Estimated by a model fitted to DFT

According to ML-r²SCAN+rVV10, I4/mmm NbGa3(101) on Fm-3m TmN(100) (remark: this method failed a lab check: work of separation) has a work of separation per unit area of 1.7 J/m2. According to ML-r²SCAN+rVV10, tetragonal V₅Si₃(101)/hexagonal Hf(10-10) has a work of separation per unit area of 4.51 J/m2.